- SrSO4 in P6222: ML-r2SCAN meta-GGA (remark: without LO-TO splitting) highest Γ-point phonon frequency 1193 1/cm
- Cs2PtBi2 in I-4m2, #119: ML-r²SCAN+rVV10 (remark: without LO-TO splitting) highest Γ-point phonon frequency 166 1/cm
- NH4ScF4 in P42/mbc, #135: ML-r²SCAN+rVV10 (remark: without LO-TO splitting) highest Γ-point phonon frequency 3519 1/cm
- Zn3InSb4 in I4/mmm, #139: ML-r²SCAN+rVV10 (remark: without LO-TO splitting) highest Γ-point phonon frequency 158 1/cm
- Na8RuO6 in R-3: ML-PBEsol+U (remark: without LO-TO splitting) highest Γ-point phonon frequency 557 1/cm
- TaV2O3F9 in P212121: ML-r2SCAN meta-GGA (remark: without LO-TO splitting) highest Γ-point phonon frequency 1122 1/cm
- InCrF4 in C2/m, #12: ML-r²SCAN+U+rVV10 (remark: without LO-TO splitting) highest Γ-point phonon frequency 583 1/cm
- Am4OBr6 in P63mc, #186: ML-r²SCAN+rVV10 (remark: without LO-TO splitting) highest Γ-point phonon frequency 339 1/cm